Estimates for ideal, clean interfaces

Cu2SnTe3(010) (Imm2) deposited on LaYO3(100) (Pnma) / ML-estimated r2SCAN+rVV10 (remark: this method failed a lab check: work of separation) / work of separation W_sep 0.9 J m-2